# Machine-learning estimates (not first-principles results)

Compound, Theory, Unrelaxed work of separation W_sep [J/m^2]
molybdenum(100)/ML bismuth oxychloride junction, ML-r²SCAN+rVV10, 1.05
Td-WTe2/ML platinum diselenide junction, ML-r²SCAN+rVV10, 0.27